Estimates, from a fitted model

Columns: ML-estimated fundamental band gap [electron volts]; ML-estimated Debye temperature [kelvins]; ML-estimated high-frequency relative permittivity; ML-estimated melting point T_m [kelvin]; ML-estimated static dielectric constant ε_s
MgPRbSe4 = 2.51, 170, 4.54, 906, 8
Sr0.05Pb0.95Se = 0.30, 170, 21.9, 1342, 260